the Mo-terminated CuAl2-structured Mo2B(001)–Al(111) interface was studied in ML-r2SCAN+rVV10 (remark: this method failed a lab check), where its W_sep equals 4.05 J m⁻². Sb(0001) on WO3(001) (monoclinic tungsten trioxide structure) was studied in ML-r2SCAN+rVV10 (remark: this method failed a lab check), where its W_sep equals 0.39 J m⁻². Al3Sc(111) on TaSi2(11−21) (C40 structure) was studied in ML-r2SCAN+rVV10 (remark: this method failed a lab check), where its W_sep equals 2.80 J m⁻². Sb(0001) on Y2O3(110) (bixbyite structure) was studied in ML-r2SCAN+rVV10 (remark: this method failed a lab check), where its W_sep equals 0.46 J m⁻². the Y-terminated aluminium diboride-structured YB2(11−21)–Sn(100) interface was studied in ML-r2SCAN+rVV10 (remark: this method failed a lab check), where its W_sep equals 1.80 J m⁻². Within ML-r2SCAN+rVV10, the FeSi-structured CoSi(001)–Ir(001) interface (remark: this method failed a lab check) is found to have a W_sep of 4.88 J m⁻². Within ML-r2SCAN+rVV10, the C40-structured VSi2(11−21)–V(110) interface (remark: this method failed a lab check) is found to have a W_sep of 4.76 J m⁻². Within ML-r2SCAN+rVV10, TiAl(101) on ZrSiO4(101) (zircon structure) (remark: this method failed a lab check) is found to have a W_sep of 1.59 J m⁻². Within ML-r2SCAN+rVV10, RuAl(110) on VB(101) (CrB structure) (remark: this method failed a lab check) is found to have a W_sep of 4.45 J m⁻². the ThH2-structured Pt2Si(101)–Zr(0001) interface was studied in ML-r2SCAN+rVV10 (remark: this method failed a lab check), where its W_sep equals 4.09 J m⁻². the Hf-terminated orthorhombic perovskite-structured SrHfO3(101)–Co(0001) interface was studied in ML-r2SCAN+rVV10 (remark: this method failed a lab check), where its W_sep equals 1.55 J m⁻². the Mo-terminated tungsten carbide-structured MoC(0001)–Ti(0001) interface was studied in ML-r2SCAN+rVV10 (remark: this method failed a lab check), where its W_sep equals 5.11 J m⁻². Within ML-r2SCAN+rVV10, the Co-terminated FeSi-structured CoSi(111)–Zr(0001) interface (remark: this method failed a lab check) is found to have a W_sep of 4.40 J m⁻². Al(001) on LaPO4(010) (monazite structure) was studied in ML-r2SCAN+rVV10 (remark: this method failed a lab check), where its W_sep equals 0.48 J m⁻². Within ML-r2SCAN+rVV10, NiAl(110) on WO3(010) (monoclinic tungsten trioxide structure) (remark: this method failed a lab check) is found to have a W_sep of 0.89 J m⁻². Ce(111) on La2SiO5(−101) (X1 oxyorthosilicate structure) was studied in ML-r2SCAN+rVV10 (remark: this method failed a lab check), where its W_sep equals 1.33 J m⁻². the rhombohedral perovskite-structured LaAlO3(11−20)–Au(111) interface was studied in ML-r2SCAN+rVV10 (remark: this method failed a lab check), where its W_sep equals 0.83 J m⁻². Within ML-r2SCAN+rVV10, the Sr-terminated cubic perovskite-structured SrMoO3(001)–Ta(110) interface (remark: this method failed a lab check) is found to have a W_sep of 1.64 J m⁻². the ZrO2(001) (tetragonal zirconia type)–K(110) interface was studied in ML-r2SCAN+rVV10 (remark: this method failed a lab check), where its W_sep equals 0.57 J m⁻². Within ML-r2SCAN+rVV10, the molybdenum disilicide-structured WSi2(110)–W(110) interface (remark: this method failed a lab check) is found to have a W_sep of 5.28 J m⁻². Re(0001) on ReB2(11−20) (rhenium diboride structure) was studied in ML-r2SCAN+rVV10 (remark: this method failed a lab check), where its W_sep equals 5.57 J m⁻². the B-terminated aluminium diboride-structured TaB2(0001)–CoAl(110) interface was studied in ML-r2SCAN+rVV10 (remark: this method failed a lab check), where its W_sep equals 3.70 J m⁻². Within ML-r2SCAN+rVV10, the GeO2(110) (rutile type)–CuAu(101) interface (remark: this method failed a lab check) is found to have a W_sep of 1.03 J m⁻². Within ML-r2SCAN+rVV10, the TaN-terminated TaN(0001) (ε-TaN type)–Pt(111) interface (remark: this method failed a lab check) is found to have a W_sep of 2.56 J m⁻².